| crystal | symmetry | system | method | result |
|---|---|---|---|---|
| ordered HgTe0.75S0.25 | I-42m | (101) slab | an ML model of the study of adsorption in HSE06+D4 (starting from r2SCAN's structures) | energy change on oxygen adsorption using the HSE06 hybrid functional with Grimme's D4 dispersion 2.17 eV |
| ZrTe3 | P21/m | (102) slab | ML-r2SCAN | r²SCAN adsorption energy of F -0.56 eV |
| DyNi3Al9 | R32 | (10-14) slab | ML-r2SCAN | r²SCAN adsorption energy of OH -1.78 eV |
| Pd3Al7 | Im-3m | (321) slab | ML-RPBE | RPBE ΔE_ads(*H) -0.13 eV |
| PdAsTe | P213 | (100) surface | ML-r2SCAN | r²SCAN adsorption energy of NH3 -0.69 eV |
| ScRuSb | F-43m | (110) slab | an ML model of the study of adsorption in HSE06+D4 (starting from r2SCAN+rVV10's structures) | E_ads of CO (HSE06+D4) -2.47 eV |
| Hf3Co3N | Fd-3m | (111) slab | an ML model of the study of adsorption in HSE06 (starting from r2SCAN's structures) | HSE06 adsorption energy of CO -3.02 eV |
| Mn2As | Fm-3m | (111) surface | ML-RPBE | RPBE ΔE_ads(*N) 0.82 eV |
| Ta5Ga2Sn | Fmmm | (001) slab | an ML model of the study of adsorption in HSE06+D4 (starting from r2SCAN's structures) | E_ads of H2O (HSE06+D4) -1.17 eV |
| Ba3Y8Si2N10 | Imma | (011) surface | an ML model of the study of adsorption in HSE06+D4 (starting from r2SCAN's structures) | energy change on sulfur adsorption using the HSE06 hybrid functional with Grimme's D4 dispersion -3.20 eV |
| Ru2GeSi | Pmma | (101) surface | an ML model of the study of adsorption in HSE06+D4 (starting from r2SCAN's structures) | energy change on hydrogen adsorption using the HSE06 hybrid functional with Grimme's D4 dispersion -0.40 eV |
| Ti3NiSi3 | C2/m | (001) slab | ML-RPBE | RPBE ΔE_ads(*H) -0.41 eV |
| Sr2ZnSO6 | I4/m | (112) slab | ML-r2SCAN | r²SCAN adsorption energy of H 0.06 eV |
| Hf2Y3Ga3 | Immm | (001) slab | ML-RPBE | RPBE ΔE_ads(*O) -2.64 eV |
| ScHf3C4 | P21/m | (100) slab | ML-r2SCAN | r²SCAN adsorption energy of F -1.38 eV |
| RbO2 | I4/mmm | (001) surface | ML-r2SCAN | r²SCAN adsorption energy of NH2 0.47 eV |
| ScCoGa | P-62m | (11-21) slab | ML-RPBE | RPBE ΔE_ads(*N) -1.19 eV |
| Ni4RuS4 | I-42m | (110) slab | ML-r2SCAN | r²SCAN adsorption energy of H -0.07 eV |
| Mg2BeHg3Sb4 | P-3m1 | (11-20) slab | an ML model of the study of adsorption in HSE06 (starting from r2SCAN's structures) | HSE06 adsorption energy of CO -0.40 eV |
| NiMoN2 | P-6m2 | (0001) surface | ML-r2SCAN | r²SCAN adsorption energy of N 0.46 eV |
| Au3Sn | Cmcm | (010) surface | ML-r2SCAN | r²SCAN adsorption energy of F -0.08 eV |
| KVPPdO5 | P-1 | (1-11) slab | an ML model of the study of adsorption in HSE06 (starting from r2SCAN's structures) | HSE06 adsorption energy of NH3 -1.23 eV |
| Sr3ZnSi2 | P21/c | (10-2) slab | ML-RPBE | RPBE ΔE_ads(*H) -0.33 eV |
| ScGa6Al | P4/mmm | (111) surface | ML-r2SCAN | r²SCAN adsorption energy of H 0.07 eV |
| Fe3AlB4 | Pmmm | (001) slab | ML-RPBE | RPBE ΔE_ads(*H) -0.21 eV |
| InTiWN2 | P4mm | (110) surface | an ML model of the study of adsorption in HSE06+D4 (starting from r2SCAN+rVV10's structures) | energy change on sulfur adsorption using the HSE06 hybrid functional with Grimme's D4 dispersion -2.44 eV |
| BaCaNi | Pma2 | (010) slab | ML-RPBE | RPBE ΔE_ads(*H) -0.57 eV |
| Lu2TiMg4Sb2 | I4/mmm | (001) slab | ML-RPBE | RPBE ΔE_ads(*H) 0.03 eV |
| Hf2PC2 | I4/mmm | (001) surface | an ML model of the study of adsorption in HSE06+D4 (starting from r2SCAN's structures) | energy change on hydrogen adsorption using the HSE06 hybrid functional with Grimme's D4 dispersion -0.45 eV |
| Ca3ZnAg4 | P4/mmm | (001) surface | an ML model of the study of adsorption in HSE06 (starting from r2SCAN's structures) | ΔE_O* (HSE06) -1.54 eV |
| Sm2Pt2Li | P4/mbm | (201) slab | ML-r2SCAN | r²SCAN adsorption energy of OH -2.09 eV |
| BaLaAu4 | P6/mmm | (20-21) slab | ML-BEEF-vdW, on RPBE's structures | BEEF-vdW-computed energy of adsorption for CO -0.57 eV |